Machine-learning estimates, not calculations

I4/mcm W2B(211) on Fm-3m PbS(100) by estimated r2SCAN+rVV10 (remark: this method failed a lab check: work of separation) → work of separation 2.37 J/m²
P-6m2 WN(10-10) on P63/mmc Ti3AlC2(0001) by estimated r2SCAN+rVV10 → work of separation 4.6 J/m²
Pm-3n V3Ge(111) on Pnnm Pd2B(101) by estimated r2SCAN+rVV10 → work of separation 3.78 J/m²
marcasite-type NiSb2 (010) covered by orthorhombic Nb2C (201) by estimated r2SCAN+rVV10 → work of separation 2.53 J/m²
fcc Cu (111) covered by bct In (001) by estimated r2SCAN+rVV10 → work of separation 2.07 J/m²
Immm V3B4(001) on I41md TaAs(103) by estimated r2SCAN+rVV10 → work of separation 3.54 J/m²
cubic K2Se (111) covered by cubic RhSi (110) by estimated r2SCAN+rVV10 (remark: this method failed a lab check: work of separation) → work of separation 0.59 J/m²
cubic BP (110) covered by face-centered cubic Au (110) by estimated r2SCAN+rVV10 (remark: this method failed a lab check: work of separation) → work of separation 1.83 J/m²
trigonal SrMg2Bi2 (0001) covered by cubic RuAl (100) by estimated r2SCAN+rVV10 (remark: this method failed a lab check: work of separation) → work of separation 2.91 J/m²
rhombohedral Ca2PI (10-14) covered by cubic CaSe (100) by estimated r2SCAN+rVV10 → work of separation 0.35 J/m²
tetragonal Hf2Si (101) covered by hexagonal Co (10-10) by estimated r2SCAN+rVV10 → work of separation 4.2 J/m²
rhombohedral CaPdF6 (01-12) covered by orthorhombic Cu2SnTe3 (121) by estimated r2SCAN+rVV10 (remark: this method failed a lab check: work of separation) → work of separation 0.77 J/m²
NaCl-type TbAs (100) covered by tetragonal Hf3Te2 (001) by estimated r2SCAN+rVV10 → work of separation 0.45 J/m²
cubic SrZrO3 (100) covered by tetragonal Ni3P (110) by estimated r2SCAN+rVV10 (remark: this method failed a lab check: work of separation) → work of separation 1.51 J/m²
Fd-3m LuIr2(110) on Fd-3m HfMo2(110) by estimated r2SCAN+rVV10 → work of separation 6.33 J/m²
orthorhombic Fe3Al2Si4 (010) covered by tetragonal CrO2 (110) by estimated r2SCAN+rVV10 → work of separation 2.86 J/m²
trigonal SiO2 (10-10) covered by cubic Cu3Au (110) by estimated r2SCAN+rVV10 (remark: this method failed a lab check: work of separation) → work of separation 1.97 J/m²
monoclinic La2SiO5 (100) covered by L12 TmIn3 (100) by estimated r2SCAN+rVV10 (remark: this method failed a lab check: work of separation) → work of separation 1.1 J/m²
Cmcm Pd3S(110) on P21/c SrNb2O6(010) by estimated r2SCAN+rVV10 (remark: this method failed a lab check: work of separation) → work of separation 0.94 J/m²
monoclinic Ba2ZnO3 (010) covered by hexagonal Ta2GaC (0001) by estimated r2SCAN+rVV10 (remark: this method failed a lab check: work of separation) → work of separation 0.62 J/m²
Ce (111) coating on TaN (10−11) (ε-TaN structure) by estimated r2SCAN+rVV10 (remark: this method has passed no lab check, and failed one on pairs that react) → work of separation 3.51 J/m²
orthorhombic LaYO3 (001) covered by orthorhombic SiSe2 (010) by estimated r2SCAN+rVV10 → work of separation 0.4 J/m²
cubic SnF3 (111) covered by face-centered cubic Pb (111) by estimated r2SCAN+rVV10 (remark: this method failed a lab check: work of separation) → work of separation 0.34 J/m²
anticotunnite Cs2S (101) covered by hexagonal CdS (10-10) by estimated r2SCAN+rVV10 → work of separation 0.49 J/m²
Im-3m Li(100) on C2/m TaSb2(10-1) by estimated r2SCAN+rVV10 → work of separation 1.8 J/m²
Ce(111) on VSi-ended V3Si(001) (A15 structure) by estimated r2SCAN+rVV10 (remark: this method has passed no lab check, and failed one on pairs that react) → work of separation 3.2 J/m²
bcc Cr (110) covered by orthorhombic Nb2C (011) by estimated r2SCAN+rVV10 → work of separation 3.11 J/m²
P6/mmm NdGa2(10-11) on I4/mcm CuAl2(101) by estimated r2SCAN+rVV10 → work of separation 2.18 J/m²
Immm Na2PtO2(001) on Pnma Bi2S3(100) by estimated r2SCAN+rVV10 → work of separation 0.43 J/m²
half-Heusler YPtSb (110) covered by cubic MgAl2O4 (110) by estimated r2SCAN+rVV10 → work of separation 1.2 J/m²
cubic GaSb (110) covered by tetragonal NbAs (101) by estimated r2SCAN+rVV10 (remark: this method failed a lab check: work of separation) → work of separation 1.64 J/m²
cubic ZrC (100) covered by cubic LaMg (100) by estimated r2SCAN+rVV10 → work of separation 1.78 J/m²